Approximate values from a learned model for possibly hypothetical materials.

Formula, Symmetry, Functional, Remark, Result
Ge(110) (Fd-3m) covered by Nb3Au(100) (Pm-3n), -, ML-r²SCAN+rVV10, this method failed a lab check, work of separation W_sep 3.22 J/m2
Ca3Cd6Co2Se2Cl20, P-1, ML-r²SCAN+rVV10, -, effective mass of holes 7.7 m_e
LiGaTeS, Cc, ML-r²SCAN, -, predicted band gap 2.59 eV
Hf3Co2Cu2Sb4(100) surface, Cmm2, ML-RPBE, -, ΔE_S (RPBE) -2.00 eV